Machine-learning estimates, not calculations

ML-r2SCAN+rVV10 predicts that fcc Au(100)/orthorhombic Y3Ge5(001) has a W_sep of 2.5 J/m².

ML-r2SCAN+rVV10 predicts that olivine-type BeAl2O4(010)/tetragonal Rb2CaH4(001) has a W_sep of 0.99 J/m².

ML-r2SCAN+rVV10 gives cubic Li2Te(110)/monoclinic PrCuS2(001) a W_sep of 0.54 J/m².

ML-r2SCAN+rVV10 predicts that Fm-3m NbN(100) on C2/m Sr2Ru3O10(10-1) has a W_sep of 3.38 J/m².

ML-r2SCAN+rVV10 gives cubic Nb3Sn(110)/cubic HfPdSn(110) (remark: this method failed a lab check: work of separation) a W_sep of 3.8 J/m².

ML-r2SCAN+rVV10 gives hexagonal LaCu2(0001)/antifluorite Mg2Si(111) (remark: this method failed a lab check: work of separation) a W_sep of 1.97 J/m².

ML-r2SCAN+rVV10 gives R-3m MoB2(10-14) on Fd-3m YIr2(111) a W_sep of 3.56 J/m².

ML-r2SCAN+rVV10 predicts that cubic PbTiO3(100)/tetragonal LiOH(001) has a W_sep of 0.68 J/m².

ML-r2SCAN+rVV10 predicts that bcc Na(100)/monoclinic NbSb2(20-1) has a W_sep of 1.1 J/m².

ML-r2SCAN+rVV10 predicts that orthorhombic VB(010)/monoclinic BaBiO3(111) (remark: this method failed a lab check: work of separation) has a W_sep of 3.87 J/m².

ML-r2SCAN+rVV10 gives fcc Pt(111)/tetragonal Ta5Ge3(110) a W_sep of 5.42 J/m².

ML-r2SCAN+rVV10 gives rhombohedral RbDyO2(10-14)/tetragonal Ba4As2O(001) a W_sep of 0.67 J/m².

ML-r2SCAN+rVV10 predicts that Pm-3m HoHg(100) on Pnnm InS(100) (remark: this method failed a lab check: work of separation) has a W_sep of 2.61 J/m².

ML-r2SCAN+rVV10 predicts that the Ti5Si3(10−10) (Mn5Si3 structure)/Ba(110) interface (remark: this method has passed no lab check, and failed one on pairs that react) has a W_sep of 1.85 J/m².

ML-r2SCAN+rVV10 gives L12 ScRh3(100)/orthorhombic SrRuO3(010) a W_sep of 4.21 J/m².

ML-r2SCAN+rVV10 predicts that the Al2O3(11−20) (corundum structure)/Rh(111) interface (remark: this method failed a lab check: a work of adhesion's change between two substrates) has a W_sep of 1.68 J/m².

ML-r2SCAN+rVV10 predicts that I4/m Nb5Se4(110) on P63/mmc Os(0001) has a W_sep of 2.46 J/m².

ML-r2SCAN+rVV10 predicts that trigonal Sm2O2Se(01-11)/trigonal La2O2Se(01-11) has a W_sep of 1.31 J/m².

ML-r2SCAN+rVV10 predicts that I4/mcm V5Si3(100) on Fm-3m PbS(100) (remark: this method failed a lab check: work of separation) has a W_sep of 2.62 J/m².

ML-r2SCAN+rVV10 predicts that L12 NbIr3(110)/tetragonal BaMoO4(001) (remark: this method failed a lab check: work of separation) has a W_sep of 1.32 J/m².

ML-r2SCAN+rVV10 gives Pm-3m ZrRh3(100) on F-43m AgI(110) (remark: this method failed a lab check: work of separation) a W_sep of 1.71 J/m².

ML-r2SCAN+rVV10 gives orthorhombic YGe3(010)/cubic Ca(111) a W_sep of 2.22 J/m².

ML-r2SCAN+rVV10 gives tetragonal Hf2Si(211)/hexagonal NiAs(10-11) a W_sep of 3.57 J/m².

ML-r2SCAN+rVV10 gives the W-terminated W2B(001) (CuAl2 structure)/Ni(001) interface (remark: this method has passed no lab check, and failed one on pairs that react) a W_sep of 5.29 J/m².

ML-r2SCAN+rVV10 predicts that cubic LiBr(110)/hexagonal ZnO(11-20) has a W_sep of 0.57 J/m².

ML-r2SCAN+rVV10 gives the TiO2(001) (anatase structure)/Al3Sc(111) interface (remark: this method failed a lab check: a work of adhesion's change between two substrates) a W_sep of 1.57 J/m².

ML-r2SCAN+rVV10 gives Re(0001) on Si-ended W5Si3(110) (W5Si3 structure) (remark: this method has passed no lab check, and failed one on pairs that react) a W_sep of 4.28 J/m².

ML-r2SCAN+rVV10 gives P4/nmm TaMoN(001) on I4/m Ti4O5(001) a W_sep of 1.52 J/m².

ML-r2SCAN+rVV10 gives hexagonal HfB2(11-20)/cubic Fe(100) a W_sep of 4.53 J/m².

ML-r2SCAN+rVV10 predicts that γ′-Cu3Al(001)/tetragonal MnPd(001) has a W_sep of 3.25 J/m².

ML-r2SCAN+rVV10 gives hexagonal Ru(0001)/tetragonal CuInSe2(101) (remark: this method failed a lab check: work of separation) a W_sep of 2.06 J/m².

ML-r2SCAN+rVV10 gives fcc Al(111)/orthorhombic Co2Si(100) a W_sep of 4.45 J/m².